# Neural-network predictions for known or invented materials

ML-HSE06+SOC predicts that the GaAs0.4375P0.5625/Al0.125Ga0.875As interface, strained to AlAs (001) (remark: this method failed a lab check) has a band offset VBM(first layer) − VBM(second layer) of -0.07 eV.
ML-r2SCAN meta-GGA gives a-Y0.91Nb0.09O1.59 (remark: a learned potential made the glass) a static dielectric constant of 19.5.
ML-r2SCAN meta-GGA predicts that the hexagonal YAuAl(21-30) surface [#186] has an Ead of F using r²SCAN of -2.88 eV.
ML-r2SCAN meta-GGA predicts that tetragonal Zr2Nb2Rh [#139] has an intraband plasma frequency of 4.67 eV.